Machine-learning estimates for materials that may not exist.

ML-r2SCAN meta-GGA run on CdBiO2Br in Cmcm, (010) surface finished: ionization potential = 6.8 eV
ML-r2SCAN meta-GGA run on ordered GaSi1.75Ge0.25PC2 (10-2) surface in No. 4 finished: ionization potential = 5.4 eV
ML-r2SCAN+rVV10 run on LiVO2F2 (001) surface in No. 4 finished: ionization potential = 8.5 eV
ML-r2SCAN+rVV10 run on MgSc6Zn2W3N12 in P63/mmc, (10-10) surface finished: ionization potential = 3.5 eV
ML-r2SCAN+rVV10 run on C5H4 (010) surface in No. 65 finished: ionization potential = 4.5 eV
ML-r2SCAN meta-GGA run on Ca3SbN (100) surface in No. 62 finished: ionization potential = 2.0 eV
ML-r2SCAN+rVV10 run on NaLi2AsS4 (101) surface in No. 121 finished: ionization potential = 5.3 eV
ML-r2SCAN meta-GGA run on SrLaAlTaS5N (100) surface in No. 44 finished: ionization potential = 6.0 eV
ML-r2SCAN+rVV10 run on ordered Rb0.5Na0.5I (100) surface in No. 122 finished: ionization potential = 6.1 eV
ML-r2SCAN meta-GGA run on sodium orthonitrate (100) surface in No. 41 finished: ionization potential = 4.4 eV
ML-r2SCAN+rVV10 run on CaCdZn2Te4 (112) surface in No. 121 finished: ionization potential = 5.5 eV
ML-r2SCAN+U run on calcium magnesium metasilicate (100) surface in No. 15 finished: ionization potential = 6.6 eV